# Predictions of a model fitted to DFT for known or invented materials

With ML-r2SCAN meta-GGA, we obtain for Sc<sub>5</sub>ZrH<sub>6</sub> (space group Cmmm) a reflectance (550 nm) of 43.5 %.